cubic TmTl(100) deposited on orthorhombic AlInN2(010) [wurtzite (10-10)]; ML-r2SCAN+rVV10 with HSE06 band edges (remark: this method failed a lab check; 4f levels left out); electron barrier height: 0.44 eV
cubic VN(100) deposited on tetragonal SnO2(100), coincidence cell 2; ML-r2SCAN+rVV10 with HSE06 band edges (remark: this method failed a lab check); electron barrier height: -0.44 eV
rhombohedral PtCoO2(01-12) deposited on cubic C(111), coincidence cell 2; ML-r2SCAN+rVV10 with HSE06 band edges (remark: this method failed a lab check); electron barrier height: 4.15 eV
orthorhombic VB(010) deposited on trigonal Ge3N4(10-10); ML-r2SCAN+rVV10 with HSE06 band edges (remark: this method failed a lab check); electron barrier height: 1.20 eV